# Neural-network predictions for real and hypothetical materials (not simulated directly)

We ran ML-r²SCAN on tetragonal Mn4CoN5 in I41md, #109 and found that its resistivity ρ at 300 K is 50 μΩ cm.
When the (0 1 0) face of monoclinic RbCa(NH2)3 in P21/c, #14 (from the bulk band edges) is calculated with ML-HSE, the IP is 4.37 eV.
When triclinic C14H10O2 in P-1, #2 is calculated with ML-r²SCAN, the electronic dielectric constant is 3.29.
We ran ML-r²SCAN+rVV10 with HSE06 band edges on a barium-site vacancy in orthorhombic BaAg2SnSe4 in I222, #23 (growth conditions most conducive to defect formation) (remark: further charges may be stable) and found that its formation energy (E_F = E_g/2) is -0.39 eV.
We ran ML-r²SCAN on a single germanium impurity atom in β-titanium and found that its enthalpy of solution from the pure element is -1.48 eV.
We ran ML-r²SCAN+rVV10 on the (1 0 2) face of tetragonal NaGaSe2 in I-42d, #122 and found that its IP is 5.56 eV.
When trigonal SrRuTaO6 in P312, #149 is calculated with ML-HSE, the electronic dielectric constant is 4.48.
When triclinic ordered Ti0.875Zr0.125O2 in P1, #1 is calculated with ML-r²SCAN, the isotope-pure κ_ph at room temperature, averaged over directions (BTE, r2SCAN) is 3.3 W/mK.
We ran ML-HSE06 with spin–orbit coupling on Al0.75Ga0.25N/In0.25Ga0.75N on AlN(0001) (remark: this method failed a lab check) and found that its conduction band offset E_c(second layer) − E_c(first layer) is -1.58 eV.
We ran ML-r²SCAN on La3SiAg in Pca21 and found that its ΔE_f is -0.41 eV atom⁻¹.
We ran an ML model of a learned potential on amorphous Ge79Mg18Ta3 oxide and found that its mass density (ρ) is 3.51 g cm⁻³.
When monoclinic Sc2CoRhO6 in P21/c, #14 is calculated with ML-PBEsol+U (remark: without LO-TO splitting), the highest Γ-point phonon frequency is 661 cm^-1.
We ran ML-r²SCAN on the (10-14) face of trigonal Zr9O2F4 in P-3c1, #165 and found that its surface energy is 1.45 J/m^2.
We ran ML-r²SCAN on tetragonal MgMnCr3GaS8 in I-42d, #122 (at a temperature of 300 K) and found that its lattice thermal conductivity without isotope scattering is 11.4 W/mK.
We ran ML-r²SCAN on a solid solution of indium in silver at a temperature of 900 K and found that its Gibbs energy of GB segregation is -0.11 eV.
When rhombohedral Rb3PaS2O2 in R3, #146 is calculated with ML-r²SCAN, the m_e* is 11.6 m_0.